Surrogate-model predictions

1. Pnma NiGe(101) on Fd-3m HfMo2(110): ML-predicted r2SCAN+rVV10 work per unit area to separate the interface into two free surfaces 4.12 J m-2
2. orthorhombic Ir3Si4 (100) on hexagonal Ti (10-10): ML-predicted r2SCAN+rVV10 work per unit area to separate the interface into two free surfaces 4.47 J m-2
3. Mo(110) on SrF2(111) (fluorite structure): ML-predicted r2SCAN+rVV10 (remark: this method failed a lab check: a work of adhesion's change between two substrates) reversible work per unit area to separate the interface into two free surfaces 0.58 J m-2
4. hexagonal Be (10-11) on hexagonal Sc5Si3 (0001): ML-predicted r2SCAN+rVV10 work per unit area to separate the interface into two free surfaces 2.56 J m-2
5. monoclinic Ta6S (001) on hexagonal ZrB2 (11-20): ML-predicted r2SCAN+rVV10 work per unit area to separate the interface into two free surfaces 5.51 J m-2
6. cubic Ca (110) on hexagonal Hf5Al3N (10-10): ML-predicted r2SCAN+rVV10 work per unit area to separate the interface into two free surfaces 1.82 J m-2
7. Pm-3m PdCu3(111) on Pnma BaI2(001): ML-predicted r2SCAN+rVV10 (remark: this method failed a lab check: work of separation) work per unit area to separate the interface into two free surfaces 0.78 J m-2
8. Im-3m Na(111) on R-3m Pt2Te3(0001): ML-predicted r2SCAN+rVV10 work per unit area to separate the interface into two free surfaces 0.76 J m-2
9. trigonal SrSb2O6 (11-20) on trigonal La2O2Se (0001): ML-predicted r2SCAN+rVV10 work per unit area to separate the interface into two free surfaces 1.43 J m-2
10. Na (110)/rock salt-structured KBr (110): ML-predicted r2SCAN+rVV10 (remark: this method failed a lab check: a work of adhesion's change between two substrates) reversible work per unit area to separate the interface into two free surfaces 0.22 J m-2
11. cubic Ta (100) on cubic GaN (110): ML-predicted r2SCAN+rVV10 (remark: this method failed a lab check: work of separation) work per unit area to separate the interface into two free surfaces 3.06 J m-2
12. Pm-3m TmAu(111) on R-3m PtCoO2(0001): ML-predicted r2SCAN+rVV10 work per unit area to separate the interface into two free surfaces 5.03 J m-2
13. hexagonal Mg (0001) on cubic Co (111): ML-predicted r2SCAN+rVV10 work per unit area to separate the interface into two free surfaces 2.72 J m-2
14. cubic Rh2P (111) on cubic PrMg (100): ML-predicted r2SCAN+rVV10 work per unit area to separate the interface into two free surfaces 3.05 J m-2
15. tetragonal YB4 (001) on cubic NdTe (100): ML-predicted r2SCAN+rVV10 work per unit area to separate the interface into two free surfaces 2.09 J m-2
16. cubic YPt3 (110) on cubic CoGa (110): ML-predicted r2SCAN+rVV10 work per unit area to separate the interface into two free surfaces 4.1 J m-2
17. F-43m YNiSb(110) on F-43m GaP(110): ML-predicted r2SCAN+rVV10 work per unit area to separate the interface into two free surfaces 1.49 J m-2
18. cubic LaBi (100) on tetragonal IrO2 (110): ML-predicted r2SCAN+rVV10 work per unit area to separate the interface into two free surfaces 2.78 J m-2
19. P6222 NbGe2(10-10) on P213 PdGa(110): ML-predicted r2SCAN+rVV10 work per unit area to separate the interface into two free surfaces 3.19 J m-2
20. I-42d CuBSe2(101) on P63mc GaN(11-20): ML-predicted r2SCAN+rVV10 work per unit area to separate the interface into two free surfaces 1.19 J m-2
21. Fm-3m ScB12(100) on Pna21 ZnGeN2(010): ML-predicted r2SCAN+rVV10 (remark: this method failed a lab check: work of separation) work per unit area to separate the interface into two free surfaces 3.53 J m-2
22. P63/mmc NiSb(10-10) on Pm-3m TmMg(110): ML-predicted r2SCAN+rVV10 work per unit area to separate the interface into two free surfaces 2.81 J m-2
23. rhombohedral Ti8C5 (0001) on InSe (0001) [P63/mmc]: ML-predicted r2SCAN+rVV10 (remark: this method failed a lab check: work of separation) work per unit area to separate the interface into two free surfaces 2.55 J m-2
24. La (001)/spinel-structured MgGa2O4 (001): ML-predicted r2SCAN+rVV10 (remark: this method failed a lab check: a work of adhesion's change between two substrates) reversible work per unit area to separate the interface into two free surfaces 1.53 J m-2
25. Cmcm CaAg(001) on R-3m Bi2Te2Se(0001): ML-predicted r2SCAN+rVV10 (remark: this method failed a lab check: work of separation) work per unit area to separate the interface into two free surfaces 1.28 J m-2
26. orthorhombic Pd2B (101) on hexagonal GaN (11-20): ML-predicted r2SCAN+rVV10 (remark: this method failed a lab check: work of separation) work per unit area to separate the interface into two free surfaces 1.79 J m-2
27. cubic NdMg2 (111) on hexagonal Tm (0001): ML-predicted r2SCAN+rVV10 work per unit area to separate the interface into two free surfaces 2.19 J m-2
28. cubic Pd (100) on orthorhombic Fe3C (110): ML-predicted r2SCAN+rVV10 work per unit area to separate the interface into two free surfaces 4.11 J m-2
29. trigonal ZrTe2 (0001) on hexagonal ThNi2 (0001): ML-predicted r2SCAN+rVV10 work per unit area to separate the interface into two free surfaces 1.87 J m-2
30. Imm2 Cu2SnTe3(010) on Pa-3 PtAs2(100): ML-predicted r2SCAN+rVV10 (remark: this method failed a lab check: work of separation) work per unit area to separate the interface into two free surfaces 0.92 J m-2
31. TaN (11-20) [P-6m2] on cubic PrB6 (111): ML-predicted r2SCAN+rVV10 work per unit area to separate the interface into two free surfaces 3.08 J m-2
32. cubic V3Sb (100) on cubic BAs (100): ML-predicted r2SCAN+rVV10 (remark: this method failed a lab check: work of separation) work per unit area to separate the interface into two free surfaces 3.67 J m-2